Estimated by a model fitted to DFT

We ran estimated r2SCAN+rVV10 on ZrTe(10-11) covered by TbHg(100) and found that its ideal work of separation is 2.5 J/m^2. We ran estimated r2SCAN+rVV10 on NbP(103) covered by HfRu(110) and found that its ideal work of separation is 3.7 J/m^2. When Fm-3m Ca(111) on P63/mmc MoSe2(0001) is calculated with estimated r2SCAN+rVV10 (remark: this method failed a lab check: work of separation), the ideal work of separation is 1.2 J/m^2. We ran estimated r2SCAN+rVV10 on Pnma Co2Si(001) on I4/mmm TiGa3(001) and found that its ideal work of separation is 3.8 J/m^2.